Estimated by a model fitted to DFT

According to ML-r2SCAN+rVV10, the tetragonal YSi₂(001)/tetragonal TaO₂(100) interface has an ideal work of separation (W_sep) of 1.31 J/m².
According to ML-r2SCAN+rVV10, the cubic TlBr(110)/tetragonal HgCdTe₂(112) [zincblende (110)] interface has an ideal work of separation (W_sep) of 0.33 J/m².
At the ML-r2SCAN+rVV10 level, Immm Nb3B4(001) on P21/m HfSe3(001) (remark: this method failed a lab check: work of separation) shows an ideal work of separation (W_sep) of 2.73 J/m².
At the ML-r2SCAN+rVV10 level, the hexagonal WC(101̄0)/anti-ThCr2Si2-type La₂BiO₂(101) interface shows an ideal work of separation (W_sep) of 1.58 J/m².
According to ML-r2SCAN+rVV10, the hexagonal Pt₂Si₃(0001)/orthorhombic Nb₃B₄(001) interface has an ideal work of separation (W_sep) of 4.35 J/m².
At the ML-r2SCAN+rVV10 level, the monoclinic La₂SiO₅(100)/cubic BaS(100) interface shows an ideal work of separation (W_sep) of 0.65 J/m².
At the ML-r2SCAN+rVV10 level, the cubic Pd₁₃Te₃(100)/hexagonal WN(101̄0) interface shows an ideal work of separation (W_sep) of 1.8 J/m².
According to ML-r2SCAN+rVV10, the hexagonal MoN(101̄0)/cubic AlAs(110) interface (remark: this method failed a lab check: work of separation) has an ideal work of separation (W_sep) of 2.34 J/m².
At the ML-r2SCAN+rVV10 level, the cubic RuAl(100)/cubic NiMnSb(100) interface shows an ideal work of separation (W_sep) of 5.31 J/m².
At the ML-r2SCAN+rVV10 level, the tetragonal Ba₂CaWO₆(110)/tetragonal InGaAs₂(100) [zincblende (110)] interface shows an ideal work of separation (W_sep) of 0.77 J/m².
At the ML-r2SCAN+rVV10 level, Pnma LaInO3(100) on R-3m NaLuS2(10-14) shows an ideal work of separation (W_sep) of 1.07 J/m².
According to ML-r2SCAN+rVV10, the TiAl3-type NbGa₃(112)/t-ZrO₂(100) interface (remark: this method failed a lab check: work of separation) has an ideal work of separation (W_sep) of 1.27 J/m².
According to ML-r2SCAN+rVV10, the Co2Si-type Ni₂Ge(100)/chalcopyrite CaGeN₂(110) interface (remark: this method failed a lab check: work of separation) has an ideal work of separation (W_sep) of 1.89 J/m².
At the ML-r2SCAN+rVV10 level, Fm-3m Pb(100) on P-1 HfZrO4(101) [baddeleyite (-101)] (remark: this method failed a lab check: work of separation) shows an ideal work of separation (W_sep) of 0.6 J/m².
At the ML-r2SCAN+rVV10 level, the orthorhombic PtGeSe(010)/cubic CsPbBr₃(100) interface shows an ideal work of separation (W_sep) of 0.42 J/m².
At the ML-r2SCAN+rVV10 level, the cubic ZnSe(110)/orthorhombic P₂O₅(100) interface shows an ideal work of separation (W_sep) of 0.2 J/m².
According to ML-r2SCAN+rVV10, the CsCl-type YbPd(110)/tetragonal NbAs(001) interface has an ideal work of separation (W_sep) of 2.83 J/m².
According to ML-r2SCAN+rVV10, the cubic FeNi₃(110)/tetragonal Mo₅Ge₃(110) interface has an ideal work of separation (W_sep) of 4.71 J/m².
At the ML-r2SCAN+rVV10 level, the B2 ThTe(110)/monoclinic NbAs₂(101̄) interface shows an ideal work of separation (W_sep) of 1.85 J/m².
At the ML-r2SCAN+rVV10 level, the α-Ga(100)/rhombohedral SnSb₂Te₄(0001) interface (remark: this method failed a lab check: work of separation) shows an ideal work of separation (W_sep) of 0.49 J/m².
At the ML-r2SCAN+rVV10 level, P63/mmc Ru(0001) on Fm-3m LaBi(100) shows an ideal work of separation (W_sep) of 2.35 J/m².
At the ML-r2SCAN+rVV10 level, the hexagonal Ru(101̄0)/rhombohedral RbLaSe₂(101̄4) interface (remark: this method failed a lab check: work of separation) shows an ideal work of separation (W_sep) of 1.86 J/m².
According to ML-r2SCAN+rVV10, the monoclinic TiO(001)/orthorhombic Ag₂SO₄(001) interface (remark: this method failed a lab check: work of separation) has an ideal work of separation (W_sep) of 2.12 J/m².
At the ML-r2SCAN+rVV10 level, the L12 ScRh₃(100)/monoclinic As₂Te₃(100) interface (remark: this method failed a lab check: work of separation) shows an ideal work of separation (W_sep) of 3.26 J/m².
According to ML-r2SCAN+rVV10, the orthorhombic ThS₂(001)/tetragonal KInTe₂(100) interface has an ideal work of separation (W_sep) of 0.61 J/m².
At the ML-r2SCAN+rVV10 level, P6/mmm YSi2(11-20) on I41md NbAs(103) shows an ideal work of separation (W_sep) of 1.6 J/m².
At the ML-r2SCAN+rVV10 level, the rhombohedral CdCN₂(011̄2)/monoclinic InTaO₄(010) interface shows an ideal work of separation (W_sep) of 1.06 J/m².
At the ML-r2SCAN+rVV10 level, Bi(0001) on GaPO4(01−12) (berlinite structure) (remark: this method failed a lab check: a work of adhesion's change between two substrates) shows a separation work of 0.27 J/m².
According to ML-r2SCAN+rVV10, the cubic LaMg(110)/cubic TaC(100) interface has an ideal work of separation (W_sep) of 2.12 J/m².
At the ML-r2SCAN+rVV10 level, ThO₂(110) with a Cu₃Au(111) overlayer (remark: this method failed a lab check: a work of adhesion's change between two substrates) shows a separation work of 1.03 J/m².
According to ML-r2SCAN+rVV10, the rhombohedral Bi₄Se₃(0001)/hexagonal MnAs(101̄0) interface has an ideal work of separation (W_sep) of 0.54 J/m².
At the ML-r2SCAN+rVV10 level, P-3m1 MgO2H2(0001) on Pnma BaCl2(001) shows an ideal work of separation (W_sep) of 0.43 J/m².